Surrogate-model predictions

Formula  Functional  Remark  Interfacial work of separation [J/m2]
orthorhombic Sn2S3(001) covered by tetragonal PdHg(110)  ML-r²SCAN+rVV10  this method failed a lab check: work of separation  0.76
hexagonal Ta2AlC(0001) covered by hexagonal PtSn(10-10)  ML-r²SCAN+rVV10  -  3.36
wurtzite CuI(0001)B covered by rhombohedral SbI3(01-12)  ML-r²SCAN+rVV10  -  0.19
orthorhombic Nb3B4(001) covered by orthorhombic Pd3Te2(110)  ML-r²SCAN+rVV10  -  3.78